Estimates, from a fitted model

Columns: ML-estimated bulk modulus [GPa]; ML-estimated enthalpy of formation [eV/at.]; ML-estimated Young's modulus E [GPa]; ML-estimated rigidity modulus [GPa]; ML-estimated thermal conductivity [W/mK]
Al2 H1 Ho1 S5, 56, -1.43, 79, 32, 1.43
N1 Nb3 Pb1, 190, -0.54, 201, 75, 13.2
Ca1 Cu2 O8 Sr2 Tl2 (I4/mmm), 120, -1.79, 128, 50, 1.92
Al₁.₃Pt₂.₇, 230, -0.90, 211, 76, 4.30
Al2 O8 Sn2 Zn1, 170, -2.49, 196, 73, 4.85
Ce₀.₉Pr₀.₁Fe₄P₁₂, 150, -0.64, 283, 120, 13.0
Mn3 O6 Se1, 100, -1.71, 91, 35, 2.18
Be(FeSb3)4, 100, -0.09, 138, 58, 2.01